Machine-learned estimates follow: all values approximate what the named method would give, and none is a calculation or measurement. Some random noise has been added.

With exchange and correlation described by surrogate r2SCAN, the interfacial work of separation for the Pb(001)/NiSi(011) (MnP structure) boundary decorated with Mn at a dose of 1.1e15 cm^-2 (remark: not checked against measurements) is about 1.7 J/m2.
The surrogate r2SCAN prediction for the interfacial dopant segregation energy of substitutional B at the junction of ErSi (CrB type) and Ge(110) (remark: an idealized interface) is -0.7 eV.
This section concerns one Ti atom in an interstitial position next to the Te-on-F substitution in fluorite CaF2, whose binding energy (separated minus paired, all defects neutral) in surrogate HSE06 is about 5.4 eV.
For reference, the surrogate r2SCAN best-site segregation energy (interface minus semiconductor interior) for Al on the Si sublattice where LaZn4 meets Si(001) (remark: an idealized interface) is -1.47 eV.
The short answer is that the surrogate r2SCAN impurity-modified work of separation for the Pt(111)/AlF3(01-12) (rhombohedral trifluoride structure) interface after the addition of 12.5 Ti atoms per square nanometre (remark: not checked against measurements) is 0.7 J/m2.
